Surrogate-model predictions

{"formula": "Gd3GaO6(110) [Cmc2_1] with a Tl(10-10) [P6_3/mmc] overlayer", "xc": "ML-estimated r2SCAN+rVV10", "remark": "this method failed a lab check: work of separation", "interface separation energy [J/m2]": 0.58}
{"formula": "KH(100) [Fm-3m] with a K2Se(111) [Fm-3m] overlayer", "xc": "ML-estimated r2SCAN+rVV10", "interface separation energy [J/m2]": 0.25}
{"formula": "MgH2(110) [P4_2/mnm] with a ZrB2(10-11) [P6/mmm] overlayer", "xc": "ML-estimated r2SCAN+rVV10", "remark": "this method failed a lab check: work of separation", "interface separation energy [J/m2]": 1.6}
{"formula": "GaAs(111)A [F-43m] with an YbSi2(11-20) [P6/mmm] overlayer", "xc": "ML-estimated r2SCAN+rVV10", "remark": "this method failed a lab check: work of separation", "interface separation energy [J/m2]": 1.5}
{"formula": "Pm-3m HoMg(100) on I4/mcm Ir3Si(001)", "xc": "ML-estimated r2SCAN+rVV10", "interface separation energy [J/m2]": 4.71}
{"formula": "TcP3(100) [Pnma] with a SnS2(0001) [P-3m1] overlayer", "xc": "ML-estimated r2SCAN+rVV10", "interface separation energy [J/m2]": 0.43}
{"formula": "Nd2O2S(0001) [P-3m1] with a TeO2(110) [P4_12_12] overlayer", "xc": "ML-estimated r2SCAN+rVV10", "interface separation energy [J/m2]": 0.89}
{"formula": "YB2(10-10) [P6/mmm] with a Ti5Te4(100) [I4/m] overlayer", "xc": "ML-estimated r2SCAN+rVV10", "interface separation energy [J/m2]": 1.68}
{"formula": "ZnSiN2(100) [Pna2_1] with a HoTl(110) [Pm-3m] overlayer", "xc": "ML-estimated r2SCAN+rVV10", "remark": "this method failed a lab check: work of separation", "interface separation energy [J/m2]": 2.41}
{"formula": "Nb4O5(201) [P4_2/nmc] with a Zr(0001) [P6_3/mmc] overlayer", "xc": "ML-estimated r2SCAN+rVV10", "interface separation energy [J/m2]": 3.32}
{"formula": "HfGeO4(001) [I4_1/a] with a Mo5Si3(100) [I4/mcm] overlayer", "xc": "ML-estimated r2SCAN+rVV10", "remark": "this method failed a lab check: work of separation", "interface separation energy [J/m2]": 1.58}
{"formula": "Y6WO12(10-11) [R-3] with an Ag(110) [Fm-3m] overlayer", "xc": "ML-estimated r2SCAN+rVV10", "remark": "this method failed a lab check: work of separation", "interface separation energy [J/m2]": 1.2}
{"formula": "B(10-11) [R-3m] with a Bi2GeTe4(0001) [R-3m] overlayer", "xc": "ML-estimated r2SCAN+rVV10", "interface separation energy [J/m2]": 1.63}
{"formula": "Hf(0001) [P6_3/mmc] with a Nb5Si3(101) [I4/mcm] overlayer", "xc": "ML-estimated r2SCAN+rVV10", "interface separation energy [J/m2]": 4.12}
{"formula": "P63/mmc Tc(10-10) on Fm-3m LaMg3(100)", "xc": "ML-estimated r2SCAN+rVV10", "interface separation energy [J/m2]": 2.86}
{"formula": "TiGa3(001) [I4/mmm] with an Au(100) [Fm-3m] overlayer", "xc": "ML-estimated r2SCAN+rVV10", "interface separation energy [J/m2]": 2.95}
{"formula": "CdF2(111) [Fm-3m] with a TaNi2(110) [I4/mmm] overlayer", "xc": "ML-estimated r2SCAN+rVV10", "remark": "this method failed a lab check: work of separation", "interface separation energy [J/m2]": 1.47}
{"formula": "Cu3Al(100) [Pmmn] with a Ti2O(01-11) [P-3m1] overlayer", "xc": "ML-estimated r2SCAN+rVV10", "interface separation energy [J/m2]": 3.08}
{"formula": "Ti(0001) deposited on BeO(11−20)", "xc": "ML-estimated r2SCAN+rVV10", "remark": "this method failed a lab check: a work of adhesion's change between two substrates", "work of interfacial separation per unit area [J/m2]": 1.91}
{"formula": "CoAl(110) on V-ended SrVO3(001) (cubic perovskite structure)", "xc": "ML-estimated r2SCAN+rVV10", "remark": "this method has passed no lab check, and failed one on pairs that react", "work of interfacial separation per unit area [J/m2]": 1.64}
{"formula": "Nb3Te(110) [Pm-3n] with a Nb(110) [Im-3m] overlayer", "xc": "ML-estimated r2SCAN+rVV10", "interface separation energy [J/m2]": 4.42}
{"formula": "P63/mmc Co(10-10) on Fm-3m Al(110)", "xc": "ML-estimated r2SCAN+rVV10", "interface separation energy [J/m2]": 4.24}
{"formula": "TaO2(101) [P4_2/mnm] with a B13C2(0001) [R-3m] overlayer", "xc": "ML-estimated r2SCAN+rVV10", "interface separation energy [J/m2]": 3.63}
{"formula": "Ga3PO7(11-20) [R3m] with a NbP(101) [I4_1md] overlayer", "xc": "ML-estimated r2SCAN+rVV10", "remark": "this method failed a lab check: work of separation", "interface separation energy [J/m2]": 2.23}